# Properties predicted by machine learning for known or invented materials

When the Ni2GaIn2Ti3Cl4(105) surface (space group I4/mmm) is calculated with ML-RPBE, the ΔE_O (RPBE) is -0.86 eV.